Estimated by a model fitted to DFT

monoclinic HfSe<sub>3</sub>(001) with a cubic TiIr<sub>3</sub>(100) overlayer | ML-predicted r2SCAN+rVV10 (remark: this method failed a lab check: work of separation) | work of separation 2.24 J/m^2
I4/mcm Ta2Ni(101) on P-31c Ti6O(10-10) | ML-predicted r2SCAN+rVV10 | work of separation 4.7 J/m^2
rhombohedral PdCoO<sub>2</sub>(0001) with an orthorhombic TiGe<sub>2</sub>(111) overlayer | ML-predicted r2SCAN+rVV10 | work of separation 4.02 J/m^2
tetragonal Ba<sub>2</sub>HfS<sub>4</sub>(001) with a CsCl-type LiTl(110) overlayer | ML-predicted r2SCAN+rVV10 (remark: this method failed a lab check: work of separation) | work of separation 0.85 J/m^2
tetragonal Zn<sub>3</sub>P<sub>2</sub>(100) with a FeB-type ZrGe(110) overlayer | ML-predicted r2SCAN+rVV10 (remark: this method failed a lab check: work of separation) | work of separation 1.72 J/m^2
Fddd Sc2S3(001) on Fm-3m RbI(110) | ML-predicted r2SCAN+rVV10 | work of separation 0.55 J/m^2
hexagonal TiSe(10-10) with an orthorhombic Ir<sub>2</sub>Si(100) overlayer | ML-predicted r2SCAN+rVV10 | work of separation 3.24 J/m^2
orthorhombic KO(010) with a cubic ScPt(110) overlayer | ML-predicted r2SCAN+rVV10 (remark: this method failed a lab check: work of separation) | work of separation 1.05 J/m^2
monoclinic ZrS<sub>3</sub>(001) with a monoclinic Pd<sub>5</sub>B<sub>2</sub>(100) overlayer | ML-predicted r2SCAN+rVV10 (remark: this method failed a lab check: work of separation) | work of separation 1.12 J/m^2
TiSi<sub>2</sub>(010) [Fddd] with a hexagonal Zr(0001) overlayer | ML-predicted r2SCAN+rVV10 | work of separation 3.55 J/m^2
cubic YIr<sub>2</sub>(100) with a fcc Co(100) overlayer | ML-predicted r2SCAN+rVV10 | work of separation 3.5 J/m^2
cubic Cu<sub>3</sub>Au(100) with an orthorhombic V<sub>6</sub>Si<sub>5</sub>(010) overlayer | ML-predicted r2SCAN+rVV10 | work of separation 3.56 J/m^2